Estimated by a model fitted to DFT

Task: estimate the ML-predicted HSE06 result for the S_O-Ni_i complex in monoclinic HfO2 in P21/c.
Answer: fixed-charge binding energy for S_O(0) + Ni_i(0) → S_O–Ni_i(0) 0.65 eV

Q: What does ML-HSE06 give for Hf on Al's site next to Zr on Al's site in theta-Al2O3 in C2/m?
A: The binding energy (positive if they attract) (Hf_Al(+1) + Zr_Al(+1) → Hf_Al–Zr_Al(+2)) is -0.43 eV.

Q: What does estimated HSE06 give for Mo on the Zr sublattice paired with a single Na atom replacing Si at nearest-neighbour distance in zircon (ZrSiO4)?
A: The binding energy of the complex formed via Mo_Zr(-1) + Na_Si(-3) → Mo_Zr–Na_Si(-4) is -0.66 eV.

Task: estimate the estimated HSE06 result for C on O's site next to P on Ga's site in β-Ga2O3.
Answer: binding energy of the pair in charge state 0 2.62 eV